Estimates for ideal, clean interfaces

film of tetragonal Nb4N5(100) on tetragonal Sr4As2O(101) by surrogate r²SCAN+rVV10 (remark: this method failed a lab check: work of separation) → work of separation W_sep 1.16 J/m²
film of tetragonal CuAl2(101) on stannite-type Cu2CdGeTe4(103) by surrogate r²SCAN+rVV10 (remark: this method failed a lab check: work of separation) → work of separation W_sep 1.4 J/m²